# ML estimates for possibly hypothetical materials (not first-principles results)

With ML-r2SCAN, we obtain for Ir6RhPt [P4/mmm] a formation energy with spin-orbit coupling of 0.04 eV/atom.

Calculations on MgZr6Zn [Pm-3] with ML-r2SCAN yield a formation energy with spin-orbit coupling of 0.00 eV/atom.

With ML-r2SCAN+rVV10, we obtain for Y6TaP2 [P-62m] a formation energy with spin-orbit coupling of -0.66 eV/atom.

Calculations on the Nb-W-Ir-Pt compound NbWIrPt [P212121, No. 19] with ML-r2SCAN yield a formation energy with spin-orbit coupling of -0.48 eV/atom.

With ML-r2SCAN, we obtain for the Er-Pt-In compound ErPtIn [P-62m, No. 189] a formation energy with spin-orbit coupling of -1.12 eV/atom.

With ML-r2SCAN+U, we obtain for Lu4Co6O19 [R3] a formation energy with spin-orbit coupling of -1.91 eV/atom.

Calculations on the Ti-W-Pt compound TiW3Pt4 [Pmm2, No. 25] with ML-r2SCAN yield a formation energy with spin-orbit coupling of -0.44 eV/atom.

With ML-r2SCAN, we obtain for the Hf-Ta-Nb compound HfTa2Nb3 [P4/mmm, No. 123] a formation energy with spin-orbit coupling of 0.06 eV/atom.

Calculations on HfMnRhPt [I-4m2] with ML-r2SCAN yield a formation energy with spin-orbit coupling of -0.87 eV/atom.

With ML-r2SCAN+rVV10, we obtain for In2ZrI4Cl2 [C2/m] a formation energy with spin-orbit coupling of -1.09 eV/atom.

Calculations on the mercury magnesium nickel fluoride HgMgNi2F8 [P-4m2, No. 115] with ML-r2SCAN+U yield a formation energy with spin-orbit coupling of -2.48 eV/atom.

Calculations on PdRuRhPt [I-4m2] with ML-r2SCAN yield a formation energy with spin-orbit coupling of 0.04 eV/atom.

Calculations on the La-Ir-In-Ru compound LaIr4In2Ru4 [I-42m, No. 121] with ML-r2SCAN yield a formation energy with spin-orbit coupling of -0.17 eV/atom.

Calculations on the magnesium chromium carbide MgCr2C [P-3m1, No. 164] with ML-r2SCAN yield a formation energy with spin-orbit coupling of 0.09 eV/atom.

With ML-r2SCAN, we obtain for Sc2TaF5Si2 [P2/c, No. 13] a formation energy with spin-orbit coupling of -2.62 eV/atom.

With ML-r2SCAN+rVV10, we obtain for Mg3Ga4Sn12Au [Pm] a formation energy with spin-orbit coupling of 0.02 eV/atom.